| Crystal | Symmetry | System | Method | Energy of formation [eV] |
|---|---|---|---|---|
| Hf1 O3 Zn1 | #148 | neutral vacancy on the oxygen sublattice, O-rich | ML-DFT-r2SCAN | 5.7 |
| Pt3 Ti1 | #194 | neutral vacancy on the titanium sublattice, Ti-rich | ML-DFT-r2SCAN | 3.9 |